{"compound": "interface of Ga0.8125In0.1875N with In0.3125Al0.4375Ga0.25N on Al0.1875Ga0.8125N(0001)", "method": "ML-HSE06 + spin-orbit coupling", "remark": "this method failed a lab check", "VBO (In0.1875Ga0.8125N relative to In0.3125Al0.4375Ga0.25N) [eV]": 0.14}
{"compound": "amorphous Se76S16Ga8", "method": "ML-r2SCAN with HSE06's shift", "remark": "a learned potential made the glass; this method failed a lab check", "estimated Tauc-plot optical bandgap [eV]": 1.43}
{"compound": "BaMg12Cd3Se16", "space_group": "I-43m", "system": "(411) surface plane", "method": "ML-DFT-r2SCAN", "γ_surf [J/m^2]": 0.62}
{"compound": "I4/mmm ZrAl3(001) on Pnma NiSi(001)", "method": "ML-r2SCAN+rVV10", "remark": "this method failed a lab check", "ideal work of separation (W_sep) [J/m^2]": 3.10}
{"compound": "mercury thioindate (HgIn2S4)", "space_group": "Fd-3m", "method": "ML-r2SCAN+rVV10 and HSE06", "electronic dielectric constant": 7.12}
{"compound": "La3In2GaNi2Pd3", "space_group": "R-3", "method": "ML-DFT-r2SCAN", "plasma energy ħω_p [eV]": 2.93}
{"compound": "Co on top of diamond(111)", "method": "ML-r2SCAN with HSE06 band edges", "remark": "this method failed a lab check", "Schottky barrier to the conduction band [eV]": 4.33}
{"compound": "ML GaS in contact with NbN(100)", "method": "ML-r2SCAN+rVV10", "unrelaxed separation energy per unit area [J/m^2]": 1.12}
{"compound": "La2MgPt3Zn4", "space_group": "P-4m2", "system": "(1110) surface plane", "method": "ML-DFT-r2SCAN", "vacuum work function [eV]": 3.56}
{"compound": "Mn10ZnNiRuO20", "space_group": "C2", "method": "ML-DFT-HSE06", "estimated energy band gap [eV]": 1.40}
{"compound": "TiNi2Ga on top of O-terminated diamond(001)", "method": "ML-r2SCAN with HSE06 band edges", "remark": "this method failed a lab check", "Schottky barrier to the conduction band [eV]": 3.03}
{"compound": "Zn3O(SO4)2", "space_group": "P21/m", "system": "Al on O's site, in the growth that favours it most", "method": "ML-r2SCAN with HSE06 band edges", "remark": "further charges may be stable", "energy of defect formation with the Fermi level at the gap centre [eV]": 4.95}